Values estimated by a neural network for possibly hypothetical materials.

When a-SiO₂–Al₂O₃–ZnO (70.9 mol% SiO₂, 14.3 mol% Al₂O₃, 14.9 mol% ZnO) is calculated with ML-r2SCAN+rVV10 (remark: a learned potential made the glass), the mass per unit volume is 2.66 g/cm³.
When a-SnO₂–Bi₂O₃–SiO₂ (88.2 mol% SnO₂, 7.5 mol% Bi₂O₃, 4.3 mol% SiO₂) is calculated with ML-r2SCAN+rVV10 (remark: a learned potential made the glass), the mass per unit volume is 6.66 g/cm³.
When a-Ge₃₃As₂₉Se₃₈ (at.%) is calculated with ML-r2SCAN+rVV10 (remark: a learned potential made the glass), the mass per unit volume is 4.67 g/cm³.
We ran ML-r²SCAN on amorphous Co82Ti18 (remark: a learned potential made the glass) and found that its mass per unit volume is 8.06 g/cm³.